The (11-1) facet of K8SiMo6O24 [C2/m, #12] (from the bulk band edges) was studied in ML-HSE, where its CBM depth below vacuum equals 1.77 eV. Within ML-r²SCAN, the (010) facet of ScYLa2O6 [P2_1/c, #14] (from the bulk band edges) is found to have a CBM depth below vacuum of 0.69 eV. Within ML-HSE, the (0001) facet of MoIn6O12 [R-3, #148] (from the bulk band edges) is found to have a CBM depth below vacuum of 4.29 eV. Within ML-r²SCAN, the (01-13) surface of Be8BAsSe2S6 [P3m1] (from the bulk band edges) is found to have a CBM depth below vacuum of 3.46 eV. The (20-1) facet of GaMn5SO11F2 [P2_1, #4] (from the bulk band edges) was studied in ML-HSE, where its CBM depth below vacuum equals 2.81 eV. The (100) facet of BeNi3F8 [I4/mmm, #139] (from the bulk band edges) was studied in ML-HSE, where its CBM depth below vacuum equals 3.39 eV. The (001) facet of Mg2Ba2Sb3 [C2/m, #12] (from the bulk band edges) was studied in ML-HSE, where its CBM depth below vacuum equals 2.73 eV. Within ML-HSE, the (0001) facet of SnPdO3 [R-3, #148] (from the bulk band edges) is found to have a CBM depth below vacuum of 3.80 eV.